Machine-learning estimates, not calculations

ZnSe, Co_i carrying total charge +2, zinc-blende by surrogate r2SCAN → diffusion barrier 0.38 eV
wurtzite ZnO, +1 state of I atom at an interstitial site by surrogate r2SCAN → rate-limiting migration barrier 0.7 eV
4H-SiC, Ga_Si-Sc_C complex by ML-HSE06 (remark: shallow levels aren't counted) → transition level for +1/0 relative to the VBM 1.11 eV
wurtzite AlN, Ta replacing an Al atom beside S substituting for N by estimated HSE06 → binding energy (positive if they attract) (Fermi level at the valence band's top) -1.29 eV
θ-Al2O3, W_int with charge +4 by ML-r2SCAN → migration enthalpy 1.7 eV
wurtzite GaN, single Te atom replacing N adjacent to Mg occupying one Ga site by ML-predicted HSE06 (remark: shallow levels aren't counted) → location of ε(+3/+2) above the valence band edge 0.12 eV
β-Si3N4, In substituting for Si next to a C interstitial by surrogate HSE06 → binding energy associated with In_Si(-1) + C_i(-1) → In_Si–C_i(-2) -0.24 eV
polar orthorhombic HfO2, Hf on O's site next to interstitial Be by ML-predicted HSE06 (remark: shallow levels aren't counted) → transition level above valence band (+6/+4) 2.93 eV